Q: What does ML-r2SCAN+SOC give for K2Mg8SiSe8S3 (space group Cm)?
A: The conduction spin splitting coefficient α is 0.065 eV Å.

Task: estimate the ML-r2SCAN+SOC result for In2Li3Ag3F12 (space group P-1).
Answer: conduction spin splitting coefficient α 0.000 eV Å

Task: estimate the ML-r2SCAN+SOC result for Pt3Ca2O8 (space group R-3m).
Answer: conduction spin splitting coefficient α 0.000 eV Å

Q: What does ML-r2SCAN+SOC give for Rh2BiLi3O6 (space group C2/m)?
A: The conduction spin splitting coefficient α is 0.000 eV Å.